Estimated by a model fitted to DFT

ML-predicted r²SCAN+rVV10 run on Fm-3m PbF2(111)/R-3m KErTe2(11-20) finished: work of separation per unit area = 0.8 J/m2
ML-predicted r²SCAN+rVV10 run on P-3m1 MgI2(0001)/P6_3mc AlN(0001)A finished: work of separation per unit area = 0.27 J/m2